# A fitted model's guesses for known or invented materials (not simulated directly)

ML-r2SCAN+rVV10 with HSE06 band edges run on TiN(001) deposited on CaZrO₃(001) finished: n-type Schottky barrier height = 1.17 eV
ML-r2SCAN+rVV10 with HSE06 band edges run on 1L PdSe₂ contacted by HfN(100) (remark: this method failed a lab check) finished: n-type Schottky barrier height = 1.00 eV
ML-r2SCAN+rVV10 run on Pu₃F₇I (space group Cmce, #64) finished: formation energy = -3.79 eV atom⁻¹
ML-r²SCAN run on LaInN₂ (space group Pnma, #62) finished: hole effective mass mh* = 0.98 m_0
ML-r²SCAN run on K₂Ti₂O₅ (space group Pbam, #55) finished: electron band mass = 2.17 m_0
ML-r2SCAN+rVV10 with HSE06 band edges run on Sm₂O₂Se(01-11)/Cu₂ZnSnS₄(001) heterostructure, fit 2 (remark: 4f levels left out) finished: hole barrier from the film into the substrate = -0.42 eV
ML-r²SCAN run on melt-quenched amorphous aluminum-hydrogen (88 at.% Al and 12 at.% H, mass density 2.470 g cm⁻³) (remark: a learned potential made the glass) finished: static k value = 16.3
ML-r2SCAN with hybrid band edges run on amorphous Sm0.8Si0.2O1.37N0.15 on monolayer WSe2 (remark: a learned potential made the glass; this method failed a lab check; 4f levels left out) finished: electron barrier from the semiconductor into the insulator = 2.59 eV